Estimates, from a fitted model

ML-estimated thermal expansion coefficient [ppm/K]
Rh1.6Fe0.4: 9.2
OsCo: 7.2
Ba$_{2}$TeOsSe$_{6}$: 15.6
AlPtF7: 17.6
Ba$_{2}$DyTaO$_{6}$: 7.0
Nb0.9Hf0.1N: 7.1
Ga$_{2}$Fe$_{3}$Si$_{3}$O$_{12}$: 5.7
RbCrSi2O6 (P21/c): 9.4